Q: What does ML-r2SCAN+rVV10 give for P4/mmm FePt(101) on Pm-3m NiAl(110), fit 3 (remark: this method failed a lab check)?
A: The work of interfacial separation is 3.82 J/m2.

Task: estimate the ML-r2SCAN+rVV10 result for cubic indium antimonide (100)/hexagonal ruthenium(0001) (remark: this method failed a lab check).
Answer: work of interfacial separation 2.62 J/m2

Q: What does ML-r2SCAN+rVV10 give for hexagonal niobium diboride (101̄1)/hexagonal nickel nitride (0001) (remark: this method failed a lab check)?
A: The work of interfacial separation is 4.19 J/m2.

Task: estimate the ML-r2SCAN+rVV10 result for cubic SrN₂O₆(100)/cubic copper(110), fit 4 (remark: this method failed a lab check).
Answer: work of interfacial separation 0.73 J/m2

Task: estimate the ML-r2SCAN+rVV10 result for cubic sodium bromide (100)/tetragonal Ti₅Si₄(001) (remark: this method failed a lab check).
Answer: work of interfacial separation 0.75 J/m2

Q: What does ML-r2SCAN+rVV10 give for tetragonal lanthanum oxytelluride (103)/tetragonal copper indium diselenide (110) (remark: this method failed a lab check)?
A: The work of interfacial separation is 0.69 J/m2.

Q: What does ML-r2SCAN+rVV10 give for orthorhombic indium(I) bromide (010)/cubic calcium telluride (100) (remark: this method failed a lab check)?
A: The work of interfacial separation is 0.41 J/m2.

Task: estimate the ML-r2SCAN+rVV10 result for monoclinic zirconium molybdate (111̄)/orthorhombic disilicon dinitride oxide (110), fit 2 (remark: this method failed a lab check).
Answer: work of interfacial separation 1.75 J/m2

Task: estimate the ML-r2SCAN+rVV10 result for tetragonal hafnium silicate (101)/trigonal calcium magnesium nitride (0001) (remark: this method failed a lab check).
Answer: work of interfacial separation 1.84 J/m2

Q: What does ML-r2SCAN+rVV10 give for tetragonal titanium hydride (112)/orthorhombic AlGaN₂(010) [wurtzite (10-10)] (remark: this method failed a lab check)?
A: The work of interfacial separation is 2.14 J/m2.

Task: estimate the ML-r2SCAN+rVV10 result for F-43m GaSb(100) on Pa-3 FeS2(100) (remark: this method failed a lab check).
Answer: work of interfacial separation 1.00 J/m2

Q: What does ML-r2SCAN+rVV10 give for Pbcn CaB2O4(001) on Pmc21 InGaN2(100) [wurtzite (11-20)] (remark: this method failed a lab check)?
A: The work of interfacial separation is 0.92 J/m2.

Q: What does ML-r2SCAN+rVV10 give for orthorhombic lanthanum gallate (001)/cubic calcium fluoride (110) (remark: this method failed a lab check)?
A: The work of interfacial separation is 1.11 J/m2.

Task: estimate the ML-r2SCAN+rVV10 result for cubic sodium chloride (100)/tetragonal CoPt(001) (remark: this method failed a lab check).
Answer: work of interfacial separation 0.61 J/m2

Task: estimate the ML-r2SCAN+rVV10 result for cubic barium zirconate (110)/tetragonal bismuth oxyfluoride (001) (remark: this method failed a lab check).
Answer: work of interfacial separation 1.10 J/m2

Task: estimate the ML-r2SCAN+rVV10 result for cubic copper disulfide (100)/rhombohedral antimony triiodide (0001) (remark: this method failed a lab check).
Answer: work of interfacial separation 0.25 J/m2

Q: What does ML-r2SCAN+rVV10 give for P63/mmc InSe(0001) on P63/mmc Re(10-10), fit 4 (remark: this method failed a lab check)?
A: The work of interfacial separation is 1.73 J/m2.

Q: What does ML-r2SCAN+rVV10 give for tetragonal Si₃Ge(112) [diamond structure (110)]/trigonal tellurium(101̄0) (remark: this method failed a lab check)?
A: The work of interfacial separation is 1.21 J/m2.

Q: What does ML-r2SCAN+rVV10 give for orthorhombic calcium titanate (001)/cubic calcium fluoride (111) (remark: this method failed a lab check)?
A: The work of interfacial separation is 1.03 J/m2.

Task: estimate the ML-r2SCAN+rVV10 result for orthorhombic CaTi₂O₄(001)/hexagonal beryllium oxide (112̄0) (remark: this method failed a lab check).
Answer: work of interfacial separation 1.26 J/m2

Q: What does ML-r2SCAN+rVV10 give for orthorhombic zirconium monogermanide (001)/cubic niobium iron antimonide (100), fit 2 (remark: this method failed a lab check)?
A: The work of interfacial separation is 2.72 J/m2.

Q: What does ML-r2SCAN+rVV10 give for P63/mmc Zr3Al3C5(0001) on F-43m InP(100) (remark: this method failed a lab check)?
A: The work of interfacial separation is 2.16 J/m2.

Task: estimate the ML-r2SCAN+rVV10 result for Fm-3m LiI(100) on Fm-3m SrS(100) (remark: this method failed a lab check).
Answer: work of interfacial separation 0.47 J/m2

Q: What does ML-r2SCAN+rVV10 give for P42/mnm TaO2(110) on Pm-3m Sc3InN(110), fit 2 (remark: this method failed a lab check)?
A: The work of interfacial separation is 2.24 J/m2.